1. β-(AlxGa1−x)2O3 (x = 0.625)/β-(AlxGa1−x)2O3 (x = 0.75) (substrate: β-Ga2O3(010)): an ML model of a dielectric-dependent hybrid+SOC (remark: this method failed a lab check) conduction band offset of the second layer with respect to the first layer 0.18 eV
2. potassium hexachloropalladate(IV) (space group #225), (111) surface plane, from the bulk band edges: ML-r²SCAN+rVV10 ionization potential (IP) 7.15 eV
3. MnSn5Ge (space group P4/mmm), (001) surface: ML-r2SCAN meta-GGA work function Φ 4.32 eV
4. amorphous Zr47Si33Cr20 oxide: ML-r²SCAN+rVV10 (remark: a learned potential made the glass) elastic modulus (E) 87 GPa
5. rhombohedral NaInS2(10-14) covered by cubic LiBr(110): ML-r²SCAN+rVV10 with HSE06 band edges valence band offset of the film with respect to the substrate -0.73 eV
6. monolayer Bi2Se3 in contact with HfSiS: ML-r²SCAN+rVV10 with HSE06 band edges (remark: this method failed a lab check) electron Schottky barrier -0.56 eV
7. amorphous Sb11Ge4Se85: ML-r²SCAN+rVV10 (remark: a learned potential made the glass) density 4.49 g/cm³
8. CrLaSrO4 (100) surface (space group #107), from the bulk band edges: ML-HSE06 hybrid DFT ionization potential (IP) 4.32 eV
9. Al2MgC2 (space group #164), magnesium-site iron (FeMg): ML-r²SCAN with HSE06 band edges (remark: further charges may be stable) trap level Et − Ev (0/−) 2.05 eV
10. TiTeS (space group #156): ML-r²SCAN+rVV10 shear modulus of elasticity 21.3 GPa
11. Cs3AsNb2O6F6 (space group #7): ML-r2SCAN meta-GGA shear modulus of elasticity 21.4 GPa
12. SmNaSe2 (space group #166), samarium-site calcium (CaSm): ML-HSE06 hybrid DFT (remark: further charges may be stable; 4f levels left out) trap level Et − Ev (+/0) 0.14 eV